Task: estimate the ML-r²SCAN+rVV10 result for Tl2MoSe4 (C2).
Answer: estimated least direct gap 1.3 eV

Q: What does ML-HSE06 give for K3HfF7 (Cm)?
A: The estimated least direct gap is 8.4 eV.

Task: estimate the ML-HSE06 result for MgSb2F8 (C2/c).
Answer: estimated least direct gap 6.0 eV

Task: estimate the ML-r2SCAN result for Na3TlLa4Se2S6 (R-3m).
Answer: estimated least direct gap 2.4 eV

Task: estimate the ML-HSE06 result for Rb4Cu2SnGe (Amm2).
Answer: estimated least direct gap 1.2 eV

Q: What does ML-r²SCAN+U give for K5Fe5O12 (C2/m)?
A: The estimated least direct gap is 0.9 eV.

Q: What does ML-HSE06 give for Cr4O5F2 (P1)?
A: The estimated least direct gap is 3.8 eV.

Task: estimate the ML-HSE06 result for LiAc3SnS7 (P6_3).
Answer: estimated least direct gap 3.4 eV